- BaMoO4 in P21/c, at 300 K: ML-DFT-r2SCAN phonon thermal conductivity of the isotopically pure crystal 0.88 W m⁻¹ K⁻¹